Output of a DFT surrogate for known or invented materials:

MoTaSr2O6 in R3, 300 K by ML-r²SCAN+U -> isotopically pure lattice thermal conductivity 4.0 W/mK
AlSrCsP2 in Cccm, temperature: 300 by ML-r²SCAN -> direction-averaged phonon thermal conductivity of the isotopically pure crystal at 300 K from the Boltzmann transport equation with r2SCAN 2.47 W/mK
largely disordered Al3W/a-ZrO2, with 7 interfacial O atoms per nm² by ML-r²SCAN (remark: a learned potential made the glass) -> unrelaxed work of adhesion 2.98 J/m2
ZnO (10-10) (P63mc) covered by RbNdS2 (10-14) (R-3m) by ML-r²SCAN+rVV10 with HSE06 band edges (remark: 4f levels left out) -> valence band offset of RbNdS2 with respect to ZnO 0.74 eV